Rough figures, taken from calculations and perturbed at random.

Approximate r2SCAN impurity transfer energy from bulk In0.5Ga0.5As to bulk In0.5Al0.5As for B substituting for Al, Ga or In at the In0.5Al0.5As/In0.5Ga0.5As(001) interface (incorporated dose: 1.44x10^14 at/cm2): about 0.02 eV.
Our approximate HSE06 + spin-orbit coupling estimate of the VBO (Al0.25Ga0.75As0.0625Sb0.9375 − In0.3125Ga0.6875As0.0625Sb0.9375) for Al0.25Ga0.75As0.0625Sb0.9375/In0.3125Ga0.6875As0.0625Sb0.9375 on a (001) AlSb substrate is -0.15 eV.
Method: approximate r2SCAN+rVV10 with HSE06 band edges; property: CBO (HfNBr − In2Se3-tet); structure: a vertical HfNBr/In2Se3-tet heterostructure of monolayers; value: -0.10 eV.
Checked the approximate r2SCAN impurity transfer energy from bulk GaN to bulk In0.25Ga0.75N for the In0.25Ga0.75N/GaN(0001) heterojunction with an interfacial Cl interstitial (incorporated dose: 2.85x10^14 at/cm2) and got about -0.8 eV.
At the approximate r2SCAN level, the upper bound to the energy barrier for migration in three dimensions for zinc interstitial migration in 4H-carborundum (net charge 0) is about 1.06 eV.
Approximate HSE06 puts the ε(1+/0) − Ev for an yttrium substitutional on titanium adjacent to the hydrogen interstitial in anatase titanium(IV) oxide at 0.5 eV.
The three-dimensional migration energy for gold interstitial migration in bixbyite scandium sesquioxide (singly negative) (remark: In r2SCAN a form with the displaced host atom further from the guest, or the host further rearranged, lies up to 0.8 eV below the lowest compact form), according to approximate r2SCAN, is 1.30 eV.
This section concerns the O-terminated diamond(001)/V2AlC interface (remark: this method failed its lab check), whose barrier height ΦBp in approximate r2SCAN with HSE06 band edges is 2.14 eV.
Density functional theory with approximate HSE06 puts the ε(1-/2-) − Ev for a silicon substitutional on lanthanum adjacent to a missing oxygen atom in hexagonal lanthanum sesquioxide (P-3m1, #164) at about 4.7 eV.
We consider a vertical WS2/PtTe2 heterostructure of monolayers, for which the approximate r2SCAN+rVV10 with HSE06 band edges CBO (WS2 − PtTe2) is -0.06 eV.
For a system consisting of In in place of Ge or Si at the interface of Si0.5Ge0.5 on Si(111) (1.95×10¹⁴ per cm²) (remark: the alloy is an ordered stand-in), the approximate r2SCAN relative energy when substituting for Ge in the first Si0.5Ge0.5 atomic layer (main interface site = 0) is 0.04 eV.
For the CBO (Al0.375Ga0.625As0.0625P0.9375 − GaAs0.125P0.875) of GaAs1−xPx (x = 0.875)/Al0.375Ga0.625As0.0625P0.9375 on a (001) GaP substrate, approximate HSE06 + spin-orbit coupling yields -0.3 eV.
Approximate r2SCAN (VASP, relaxed) predicts the electron barrier height shift for Se_Si at the a-Ti0.50Si0.50/Si contact (sample 2, plane 2, site 1, neighbours: 1 Ti, 4 Si) to be about 0.29 eV.
For Pt migration by the vacancy mechanism in TaN (P-6m2, WC-type, on Ta's site, paired with a vacancy of Ta), approximate r2SCAN gives the upper bound to the energy barrier for migration in three dimensions as about 4.2 eV.
Question: For a missing oxygen atom adjacent to a missing oxygen atom in ordered Hf0.5Zr0.5O2 (Pc, #7, chemically ordered alloy), what is the association energy (energy released on pairing) for (v_O–v_O) (q = 0) formed from v_O (q = 0) + v_O (q = 0) in approximate r2SCAN? Answer: about 0.4 eV.
Checked the approximate r2SCAN+rVV10 with HSE06 band edges CBO (Gd3NbO7 − ZnAs) for Gd3NbO7(010) (Cmcm) on a ZnAs(100) (Pbca) substrate (remark: 4f levels left out) and got about 0.83 eV.
For Pt with Ti in solid solution (500 K), the strongest segregation energy at the approximate r2SCAN level of theory is -0.28 eV.
The ε(1+/0) − Ev obtained with approximate r2SCAN for an aluminum substitutional on zirconium in monoclinic zirconium(IV) oxide (P21/c, #14) (remark: the host may rearrange around Al_Zr(+1)) is about 0.17 eV.
